Surrogate-model predictions

We ran ML-predicted r2SCAN on the interstitial Ga atom in the -1 charge state in MgO (rock-salt) and found that its kinetic barrier to long-range diffusion is 0.79 eV.
We ran ML-estimated r2SCAN on Nb_int in the +1 charge state in SiO2 (α-quartz) and found that its diffusion barrier is 1.04 eV.
We ran estimated r2SCAN on vanadium migration by the interstitial mechanism in GaAs (F-43m) (zinc-blende, charge +1) and found that its migration barrier is 0.93 eV.
We ran ML-predicted HSE06 on interstitial nitrogen diffusion in InP (F-43m) (zinc-blende, charge -1) and found that its hopping barrier for long-range diffusion is 1.7 eV.
When interstitial F atoms [+1] in Al2O3 (θ-phase) is calculated with ML-estimated r2SCAN, the energy barrier for diffusion (excluding formation) is 1.29 eV.
We ran ML-estimated HSE06 on Ru interstitial, q = +2 in bulk 2H-MoS2 and found that its long-range migration barrier is 1.48 eV.
We ran surrogate r2SCAN on Mg_int^+2 in SiC (4H) and found that its migration barrier is 2.46 eV.
When the Sb interstitial carrying total charge +3 in WS2 (bulk 2H) is calculated with ML-estimated HSE06, the kinetic barrier to long-range diffusion is 1.53 eV.
We ran ML-estimated r2SCAN on interstitial gallium diffusion in CaF2 (Fm-3m) (fluorite-type, charge +1) and found that its kinetic barrier to long-range diffusion is 1.15 eV.
We ran surrogate HSE06 on the Br interstitial with charge -1 in AlAs (F-43m) (zinc-blende) and found that its activation energy for migration is 1.15 eV.
When mobile interstitial Sb in charge state -1 in ZnSe (zinc-blende) is calculated with estimated HSE06, the long-range migration barrier is 0.73 eV.
When Hf in interstitial configuration in charge state +2 in ZnTe (F-43m) (zinc-blende) is calculated with ML-r2SCAN, the diffusion barrier is 1.46 eV.
We ran estimated r2SCAN on In on interstitial sites with charge +1 in GeO2 (rutile) and found that its kinetic barrier to long-range diffusion is 0.74 eV.
We ran ML-predicted r2SCAN on Cd on the Si site paired with a Si vacancy carrying total charge -1 in Si (Fd-3m) (diamond-cubic) and found that its migration barrier is 1.65 eV.
When interstitial Fe, q = 0 in polar orthorhombic HfO2 is calculated with ML-HSE06, the migration barrier is 1.61 eV.
When Bi interstitial, q = +5 in TiO2 (P42/mnm) (rutile) is calculated with ML-predicted HSE06, the migration barrier is 1.78 eV.